Crystal; Symmetry; Method; G [GPa]
CuHgSbTe3; Cm; ML-r2SCAN meta-GGA; 16
HfRu3B; Pm-3m; ML-r2SCAN+rVV10; 161
YBiAlRhO6; P-1; ML-r2SCAN+rVV10; 89
CuW23N48; C222; ML-r2SCAN meta-GGA; 37
AgCuZnGaS4; I-4; ML-r2SCAN+rVV10; 22
Rb4ZnP4At2Au2; Cc; ML-r2SCAN+rVV10; 10
Li5MnGaO8; Pm-3m; ML-r2SCAN+U; 73
YTc2Ge2; I4/mmm; ML-r2SCAN+rVV10; 45